Estimates from a network trained on simulations for materials that may not exist:

We ran ML-r2SCAN+rVV10 on a Co₂B (101) [I4/mcm]/WB₂ (0001) [P6₃/mmc] junction and found that its contact potential is -0.38 eV.